Machine-learning estimates for real and hypothetical materials.

Task: estimate the ML-DFT (r2SCAN) result for Cu with O in solid solution (750 K).
Answer: free energy of segregation to grain boundaries -0.81 eV